cubic TiAuPb (space group F-43m); ML-r2SCAN+SOC; r2SCAN gap with the coupling 0.1 eV
KLaP2S6 (space group P-1); ML-r2SCAN+SOC; r2SCAN gap with the coupling 3.0 eV
tetragonal Cd4TiP4 (space group P4_2/nmc); ML-r2SCAN+SOC; r2SCAN gap with the coupling 0.9 eV
RbLiBaF4 (space group Cmcm); ML-r2SCAN+SOC; r2SCAN gap with the coupling 7.5 eV
orthorhombic FrCeTe2 (space group Ibam); ML-r2SCAN+SOC; r2SCAN gap with the coupling 0.9 eV
Sr2Cu2TeSeF2 (space group P4mm); ML-r2SCAN+SOC; r2SCAN gap with the coupling 1.6 eV
monoclinic Cs5TlI6 (space group C2/m); ML-r2SCAN+SOC; r2SCAN gap with the coupling 3.9 eV
triclinic C40H32N2O4 (space group P-1); ML-r2SCAN+SOC; r2SCAN gap with the coupling 2.1 eV
monoclinic Ba2GeF8 (space group C2/m); ML-r2SCAN+SOC; r2SCAN gap with the coupling 6.4 eV
tetragonal TlAs4O6Br (space group I4_1/a); ML-r2SCAN+SOC; r2SCAN gap with the coupling 3.5 eV
monoclinic CuKTeO (space group Cc); ML-r2SCAN+SOC; r2SCAN gap with the coupling 0.5 eV
SrCa2MgSe4 (space group Cmcm); ML-r2SCAN+SOC; r2SCAN gap with the coupling 2.5 eV
triclinic B27H20Cl2O3 (space group P1); ML-r2SCAN+SOC; r2SCAN gap with the coupling 2.9 eV
monoclinic C2H8CaN8O6 (space group C2/c); ML-r2SCAN+SOC; r2SCAN gap with the coupling 3.5 eV
rhombohedral RbBiSeS (space group R3m); ML-r2SCAN+SOC; r2SCAN gap with the coupling 1.1 eV
triclinic Be2In2O5 (space group P-1); ML-r2SCAN+SOC; r2SCAN gap with the coupling 2.7 eV